K3MoO(SH)S3 (Pmn21) / ML-r²SCAN+rVV10 (remark: without LO-TO splitting) / highest phonon wavenumber at q = 0 (without LO–TO splitting): 2849 cm⁻¹
ordered Zn$_{0.25}$Hg$_{0.75}$TiO$_{3}$ (#204) / ML-r²SCANh (remark: without LO-TO splitting) / highest phonon wavenumber at q = 0 (without LO–TO splitting): 734 cm⁻¹
DyFe2Si2 (I4/mmm) / ML-r2SCAN (remark: without LO-TO splitting) / highest phonon wavenumber at q = 0 (without LO–TO splitting): 407 cm⁻¹
Li3SmSb2 (Cmce) / ML-r2SCAN (remark: without LO-TO splitting) / highest phonon wavenumber at q = 0 (without LO–TO splitting): 403 cm⁻¹
BaGe$_{3}$ (#194) / ML-r2SCAN (remark: without LO-TO splitting) / highest phonon wavenumber at q = 0 (without LO–TO splitting): 220 cm⁻¹
CuPdSe4 (P21/c) / ML-r2SCAN (remark: without LO-TO splitting) / highest phonon wavenumber at q = 0 (without LO–TO splitting): 241 cm⁻¹
SrMgZr2Zn2O8 (I-42m) / ML-r²SCANh (remark: without LO-TO splitting) / highest phonon wavenumber at q = 0 (without LO–TO splitting): 714 cm⁻¹
ordered Cs$_{1.5}$Na$_{0.5}$S (#123) / ML-r²SCAN+rVV10 (remark: without LO-TO splitting) / highest phonon wavenumber at q = 0 (without LO–TO splitting): 219 cm⁻¹